Estimates from a network trained on simulations for known or invented materials

* CsKNb₂Se₄O₁₈ [No. 4]: ML-HSE06 estimated minimum direct band gap 4.7 eV
* Ba₃CoFeO₅ [No. 8]: ML-r2SCAN+U volume per atom 18 Å³/atom
* InAl₂As₃ [No. 9], O substitutional on As, in the growth that favours it most: ML-r2SCAN+rVV10 with HSE06 band edges (remark: further charges may be stable) E_form at the VBM (q = 0) 2.9 eV
* Sn3PbBr16 [P1], (110) surface, from the bulk band edges: ML-r2SCAN+rVV10 electron affinity χ 6.2 eV
* Eu₃(BO₃)₂ [No. 15]: ML-r²SCAN highest polar LO phonon frequency 1375 cm⁻¹
* BiTaO₄ [No. 13], at 300 K: ML-r²SCAN phonon frequency below which 90% of the heat is carried 355 cm⁻¹
* Cs₂Ni₃S₄ [No. 69]: ML-r²SCAN lattice contribution to the static dielectric constant 2.0
* Sc₄CoIr₂ [No. 166]: ML-r²SCAN hydrostatic bulk modulus 118 GPa
* Mg₄TiNi₃Ge₃Te₁₂ [No. 70]: ML-r²SCAN cohesive energy Ec 3.3 eV atom⁻¹
* PtZnTe [No. 198]: ML-r²SCAN visible light transmittance of a 10 nm film 26 %
* CuIn2PSe2 [I-4m2], at 300 K: ML-r2SCAN+rVV10 phonon frequency below which 90% of the heat is carried 71 cm⁻¹
* Y₅Ir₄Au [No. 123]: ML-r²SCAN reflectance at 550 nm 50 %
* RuBe₂ [No. 194]: ML-r²SCAN visible light transmittance of a 10 nm film 16 %
* TlYP2S6 [P21]: ML-r2SCAN+rVV10 maximum phonon gap 105 cm⁻¹
* Mn₆In₂O₉ [No. 31]: ML-r²SCAN density ρ 5.3 g/cm3
* (10-1) PtGaSe surface [No. 14]: ML-r2SCAN+rVV10 half the trace of the surface stress tensor (tensile positive) 0.5 N/m
* Cs₂NaEuH₆ [No. 225]: ML-r2SCAN+rVV10 shifted to the HSE06 gap photon energy at which the direct absorption coefficient reaches 1 μm⁻¹ 2.5 eV
* CuSbSe [Pnma]: ML-r2SCAN+rVV10 spacing of the two lowest CBs 0.1 eV
* Ca₈PaAl₂AsO₁₆ [No. 139]: ML-r²SCAN zero-point vibrational energy 64 meV per atom
* BaZnMoO₅ [No. 15]: ML-r2SCAN shifted to the HSE06 gap long-wavelength refractive index 2.1
* (001) NbSb₃O₈ surface [No. 7], from the bulk band edges: ML-HSE06 electron affinity χ 3.7 eV
* KHf₃AlTe₁₄ [No. 15]: ML-r2SCAN+rVV10 total magnetic moment per atom 0.00 μB/atom
* La2Ni2IrP [P-6m2]: ML-r²SCAN reflectance at 633 nm 54 %
* La₃Zn₈Al₃ [No. 71]: ML-r²SCAN SOC-corrected cohesive energy 2.8 eV atom⁻¹